| Crystal | Symmetry | Theory | Remark | Result |
|---|---|---|---|---|
| Ga₂AgBa | R3̄m, No. 166 | ML-r2SCAN | - | unscreened Drude ħω_p 4.38 eV |
| Pd₂SrBSi | I4/mmm, No. 139 | ML-r2SCAN | - | C11 165 GPa |
| TbKF₄ | P3m1, No. 156 | ML-DD-r2SCANH | 4f levels left out | DD-r2SCANH minimum direct gap minus fundamental gap 0.014 eV |
| MoAu₅Ca | I4̄m2, No. 119 | ML-r2SCAN | - | D(EF) with spin-orbit interaction 0.462 per eV per atom |